compound; symmetry; functional; effective hole mass [m0]
ZnCdGa4Se4S4; R3m; ML-r2SCAN+rVV10; 1.0